All values below are estimates from a machine-learned model of what the named method would give, not calculations or measurements. Some random noise has been added.

ML-HSE06 | Na on the Mo sublattice as a nearest neighbour of the Ni-on-Mo substitution in monolayer MoSe2 | neutral-state binding energy | 0.96 eV
The ML-HSE06 functional places the binding energy (separated minus paired, all defects neutral) for the 1NN complex of the Se_Ge substitutional defect with interstitial O in SiGe, ordered as zinc blende (the real alloy is random) at about 1.32 eV.
The relaxed adhesion energy (work per area to split the interface, minimized over which surface keeps the impurity) that ML-r2SCAN assigns to an overlayer of Bi(0001) on Ti-ended TiB2(0001) (aluminium diboride structure) with 2.43 ML of Si at the buried interface (remark: not checked against measurements) is about 0.23 J/m2.
If ML-HSE06 is used for a pair of adjacent defects in WSe2 (P63/mmc) comprising Hf at an interstitial site and an interstitial Li atom, the resulting defect-pair binding energy (all species neutral, positive for attraction) is 0.4 eV.
The table lists the ML-r2SCAN+rVV10 interfacial work of separation (both surfaces relaxed, impurity retained by the one that binds it more strongly) for the Ta(110)-on-Ti5Si3(10-10) (Mn5Si3 structure) interface carrying a sheet density of 5.3e14 S atoms per cm² (remark: this method has passed no lab check, and failed one on pairs that react) as 2.4 J/m2.
With ML-HSE06, the pair stabilization energy (energy saved by combining two neutral defects into a neutral complex) for Ag at an interstitial site and the Fe-on-Si substitution side by side in silicon is about 2.17 eV.
Density functional theory with ML-r2SCAN+rVV10 puts the relaxed work of adhesion for the interface between Ta(110) and bixbyite-type In2O3(110) containing 6.9 atoms/nm² of B (remark: this method failed a lab check: a work of adhesion's change between two substrates) at 2.53 J/m².
In this work, the pair binding energy (energy of the isolated neutral defects minus that of the neutral pair) for the Au-on-Ga substitution immediately neighbouring the Cl_i defect in GaSb at the ML-HSE06 level is about 0.63 eV.
ML-HSE06 | the 1NN complex of Si occupying one As site with Na at an interstitial site in BAs | neutral complex binding energy | 1.94 eV
Applied to a single Sb atom replacing Si at the boundary between Si(110) and a film of LaGe (remark: an idealized interface), ML-r2SCAN gives the segregation energy (negative when the best interface site is more stable than a site inside the semiconductor) as -1.18 eV.
For the first-neighbour pair formed by the Cl-on-Ge substitution and Zn substituting for Ge in germanium, the binding energy (cost of moving the two defects far apart, all species neutral) expected from ML-HSE06 is 1.7 eV.
We consider substitutional Pd on the Mo site paired with Sb substituting for Se at nearest-neighbour distance in monolayer MoSe2, for which the ML-HSE06 complex binding energy (sum of the two neutral formation energies minus that of the neutral pair) is 1.2 eV.
